Neural-network predictions for materials that may not exist.

We ran ML-r2SCAN+rVV10 with HSE06 band edges on Cu₂SnTe₃ (010)/Ba₂CaWO₆ (110) (remark: this method failed a lab check) and found that its Schottky barrier to the conduction band is 1.1 eV.
When the cubic Co7 Si16 Zn1 (211) surface in Fm3̄m, cubic is calculated with ML-r²SCAN, the surface formation energy is 1.8 J m-2.
When Zr5Ge3O16 in C2 is calculated with ML-r²SCAN, the κL (avg., isotopically pure, 300 K, r2SCAN-BTE) is 4 W m-1 K-1.
We ran an ML model of the study of a defect (r2SCAN, against HSE06's band edges, with one trapped carrier's self-interaction removed) on Cl on Se's site in CdBe2Se3 in Fdd2 (remark: further charges may be stable) and found that its mid-gap defect formation energy in the most favourable chemical-potential limit is 0.8 eV.
We ran ML-r2SCAN+rVV10 on amorphous silicon-carbon-hydrogen (25 at.% Si, 65 at.% C and 10 at.% H, density 2.221 g/cm³) (remark: a learned potential made the glass) and found that its elastic modulus (E) is 168 GPa.
We ran ML-r²SCAN on the triclinic Ba1 Hg2 O16 Ra1 Ta4 (001) surface in P1̄, triclinic and found that its surface formation energy is 0.5 J m-2.
When amorphous Fe₀.₅₄B₀.₂₃Co₀.₂Ti₀.₀₃ is calculated with ML-r²SCAN (remark: a learned potential made the glass), the ρ is 7.4 g/cm³.
We ran ML-r2SCAN+rVV10 on Na2In2SiS6 in Cc and found that its electron effective mass m* is 0.4 m_0.
We ran ML-r²SCAN on orthorhombic Ba2 K1 N4 Tc1 in Pmmn, orthorhombic and found that its hole effective mass is 3 m_0.
We ran ML-r2SCAN on a learned potential's paths on migration of the O vacancy in cubic Bi2 O7 Sn2 in Fd3̄m, cubic (ion charge: -2, path: the easiest) and found that its activation energy for migration is 0.8 eV.
When tetragonal Ba3 F12 Lu2 in I4̄, tetragonal is calculated with ML-HSE, the ε∞ is 2.3.
We ran ML-DD-RSH-CAM on Br on Se's site in SiSe2 in P21/c (remark: further charges may be stable) and found that its trap level Et − Ev (0/+) is 2.4 eV.
We ran ML-HSE on the (10-2) surface of PbTiO3 in P1 (from the bulk band edges) and found that its IP is 6.2 eV.
When the cubic Al6 Li5 Pd4 Sc1 (110) surface in F4̄3m, cubic is calculated with ML-r2SCAN+rVV10, the surface formation energy is 1.4 J m-2.
We ran ML-r2SCAN+rVV10 on the NiAl (110)–OsB₂ (110) (ruthenium diboride type) interface (remark: this method failed a lab check) and found that its W_sep is 3.5 J m-2.
When amorphous Si59Sc28Y13 oxide is calculated with ML-HSE (remark: a learned potential made the glass), the estimated electronic band gap taking tail states into account is 5.7 eV.